Estimates for ideal, clean interfaces

ML-predicted r2SCAN+rVV10 predicts that cubic HfO2(111)/cubic MgS(100) has a work of separation of 0.56 J/m². ML-predicted r2SCAN+rVV10 predicts that orthorhombic Nb3B4(001)/orthorhombic PdSi(111) has a work of separation of 3.81 J/m². ML-predicted r2SCAN+rVV10 predicts that cubic Co2MnSi(110)/cubic Mo3Ge(110) has a work of separation of 4.44 J/m². ML-predicted r2SCAN+rVV10 predicts that rutile-type IrO2(100)/MAX-phase V2GaC(0001) has a work of separation of 5.79 J/m². ML-predicted r2SCAN+rVV10 predicts that tetragonal Ba4As2O(001)/cubic K2SnCl6(100) has a work of separation of 0.42 J/m². ML-predicted r2SCAN+rVV10 gives orthorhombic CuTe(001)/hexagonal CaAgAs(10-10) (remark: this method failed a lab check: work of separation) a work of separation of 0.72 J/m². ML-predicted r2SCAN+rVV10 gives orthorhombic YGe3(010)/rhombohedral Sb(01-15) a work of separation of 1.55 J/m². ML-predicted r2SCAN+rVV10 predicts that Fd-3m NdPt2(110) on Pm-3m YbPd(110) has a work of separation of 2.64 J/m². ML-predicted r2SCAN+rVV10 gives rhombohedral NdAlO3(11-20)/C-type Lu2O3(110) a work of separation of 1.71 J/m². ML-predicted r2SCAN+rVV10 predicts that cubic Nb3Sn(110)/monoclinic Pt5Se4(001) has a work of separation of 3.45 J/m². ML-predicted r2SCAN+rVV10 predicts that tetragonal YSi2(101)/rhombohedral CaCO3(10-14) (remark: this method failed a lab check: work of separation) has a work of separation of 0.82 J/m². ML-predicted r2SCAN+rVV10 gives rhombohedral InSe(0001)/cubic BaTe(100) a work of separation of 0.27 J/m².